Rough figures, taken from calculations and perturbed at random

approximate HSE06 predicts that Y_B with a neighbouring V_B, q = -3 in BAs (zinc-blende) (remark: In r2SCAN the search met a form with two or more host atoms on other elements' sites, 1.8 eV under the path's top) has a migration enthalpy (in all three dimensions) of 3.52 eV. approximate HSE06 predicts that As(i) in the +3 charge state in GeO2 in P3121 (α-quartz) has a long-range migration barrier (along [0 1 0]) of 0.71 eV. approximate HSE06 predicts that Cu(i) in charge state +1 in wurtzite GaN has an energy barrier for diffusion (excluding formation) (within the (0 0 1) plane) of 0.54 eV. approximate r2SCAN predicts that migration of interstitial C in CdTe in F-43m (zinc-blende, charge 0, unpaired electrons: 2) (remark: If the spin changes on the way, to 0 unpaired electrons, the barrier in r2SCAN could be as low as 0.78 eV; If the spin changes on the way, to 0 unpaired electrons, the barrier in HSE06 could be as low as 0.80 eV) has a hopping barrier for long-range diffusion (in all three dimensions) of 1.32 eV. approximate r2SCAN gives vacancy-mediated W_Ni (V_Ni partner) in NiSi in Pnma (orthorhombic) a migration barrier (along [0 1 0]) of 1.89 eV. approximate HSE06 predicts that Ca in interstitial configuration with charge +2 in SrTiO3 in I4/mcm (tetragonal) has a long-range migration barrier (in all three dimensions) of 1.36 eV. approximate r2SCAN predicts that mobile interstitial Ta [+2] in zinc-blende GaAs (unpaired electrons: 3) (remark: If the spin changes on the way, to 1 unpaired electrons, the barrier in r2SCAN could be as low as 1.73 eV) has a migration energy (in all three dimensions) of 2.02 eV. approximate r2SCAN predicts that the +4 state of interstitial C in Ga2O3 (β-phase) has a rate-limiting migration barrier (along [0 1 0]) of 1.07 eV. approximate r2SCAN predicts that Sn on Mo moving with a neighbouring V_Mo in Mo in Im-3m (bcc) has a kinetic barrier to long-range diffusion (in all three dimensions) of 1.82 eV. approximate r2SCAN predicts that migration of interstitial cobalt in Sc2O3 in Ia-3 (bixbyite, charge +3) (remark: r2SCAN's barrier changed by -0.30 eV from the smaller supercell to the larger, so it may not be converged in the cell's size; At the highest saddle the closed shell isn't the lowest electronic state; If the spin changes on the way, to 2 unpaired electrons, the barrier in r2SCAN in the smaller cell could be as low as 2.16 eV; If the spin changes on the way, to 4 unpaired electrons, the barrier in r2SCAN could be as low as 2.07 eV; If the spin changes on the way, to 4 unpaired electrons, the barrier in HSE06 could be as low as 1.94 eV) has an activation energy for migration (in all three dimensions) of 3.29 eV. approximate HSE06 predicts that O(N) diffusing via V(N) carrying total charge +2 in β-Si3N4 (remark: At the highest saddle the closed shell isn't the lowest electronic state) has a rate-limiting migration barrier (along [0 0 1]) of 4.84 eV. approximate r2SCAN predicts that Sn migration by the interstitial mechanism in C in Fd-3m (diamond-cubic, charge 0, unpaired electrons: 2) (remark: If the spin changes on the way, to 0 unpaired electrons, the barrier in r2SCAN could be as low as 5.76 eV; If the spin changes on the way, to 0 unpaired electrons, the barrier in HSE06 could be as low as 5.79 eV; In r2SCAN, in the smaller cell, this record's own spin lies at only 5.92 eV at the highest saddle of the path with 0 unpaired electrons) has a hopping barrier for long-range diffusion (in all three dimensions) of 6.39 eV. approximate HSE06 predicts that O migration by the interstitial mechanism in AlAs in F-43m (zinc-blende, charge 0) (remark: The program warned of excitonic_instability at the lowest form or on the highest hop, so an electronic state may not be the lowest) has a diffusion barrier (in all three dimensions) of 1.38 eV. approximate HSE06 predicts that Li_int with charge +1 in zinc-blende ZnSe has a rate-limiting migration barrier (in all three dimensions) of 0.3 eV. approximate r2SCAN gives the H interstitial carrying total charge +1 in YOF in R-3m (rhombohedral) a hopping barrier for long-range diffusion (within the (0 0 1) plane) of 0.41 eV. approximate HSE06 gives migration of interstitial Br in In2O3 in Ia-3 (bixbyite, charge +1) a kinetic barrier to long-range diffusion (in all three dimensions) of 1.38 eV. approximate r2SCAN gives Si in interstitial configuration with charge +2 in bulk hexagonal BN a rate-limiting migration barrier (within the (0 0 1) plane) of 0.1 eV. approximate r2SCAN gives Ni on the Ag site paired with a Ag vacancy in Ag (fcc) a migration energy (in all three dimensions) of 0.87 eV. approximate HSE06 predicts that diffusing B interstitials carrying total charge -1 in MgO (rock-salt, unpaired electrons: 2) has an energy barrier for diffusion (excluding formation) (in all three dimensions) of 3.16 eV. approximate r2SCAN predicts that diffusing Cu interstitials [+1] in orthorhombic Si2N2O has a migration energy (along [0 0 1]) of 0.17 eV. approximate r2SCAN gives interstitial Fe atoms, q = +1 in Si in Fd-3m (diamond-cubic, unpaired electrons: 3) (remark: The lowest form's or the saddle's largest moves, in the smaller cell and then in HSE06, add up to over 0.8 Å, so HSE06's value is less sure) an energy barrier for diffusion (excluding formation) (in all three dimensions) of 0.59 eV. approximate r2SCAN gives the +4 state of interstitial Ge in wurtzite AlN (remark: In r2SCAN a form with the displaced host atom further from the guest, or the host further rearranged, lies up to 0.5 eV below the lowest compact form) a migration enthalpy (within the (0 0 1) plane) of 2.38 eV. approximate r2SCAN gives vacancy-assisted N on Si sites (with V_Si) carrying total charge -2 in SiC in P63mc (4H, unpaired electrons: 1) a migration barrier (within the (0 0 1) plane) of 5.69 eV. approximate r2SCAN predicts that interstitially diffusing Fe with charge +2 in InP (zinc-blende, unpaired electrons: 4) has a migration enthalpy (in all three dimensions) of 1.24 eV. approximate r2SCAN gives Zn_Pt bound to a nearest-neighbour Pt vacancy in Pt in Fm-3m (fcc) a migration enthalpy (in all three dimensions) of 1.35 eV. approximate r2SCAN predicts that the K interstitial in the +1 charge state in Y2O3 (bixbyite) has an activation energy for migration (in all three dimensions) of 1.8 eV. approximate r2SCAN predicts that the interstitial S atom carrying total charge -2 in garnet Y3Al5O12 (remark: r2SCAN's barrier changed by +0.52 eV from the smaller supercell to the larger, so it may not be converged in the cell's size; In r2SCAN a form with the displaced host atom further from the guest, or the host further rearranged, lies up to 0.4 eV below the lowest compact form) has a migration barrier (along [1 -1 -1]) of 2.25 eV. approximate r2SCAN predicts that B_i in TaC in Fm-3m (rock-salt) has a kinetic barrier to long-range diffusion (in all three dimensions) of 1.36 eV. approximate r2SCAN gives B on interstitial sites with charge +1 in zinc-blende GaP a kinetic barrier to long-range diffusion (in all three dimensions) of 0.87 eV. approximate r2SCAN gives mobile interstitial Mn, q = +3 in HfZrO4 (ordered ferroelectric, unpaired electrons: 4) a migration enthalpy (along [1 0 0]) of 2.65 eV. approximate r2SCAN predicts that the In_Ti-V_Ti pair in TiN (rock-salt) has a migration barrier (in all three dimensions) of 4.42 eV. approximate r2SCAN predicts that the Zn interstitial with charge 0 in zinc-blende GaSb (remark: At the lowest form or the saddle a carrier is only weakly bound, and spreads over much of the supercell) has a migration barrier (in all three dimensions) of 1.03 eV.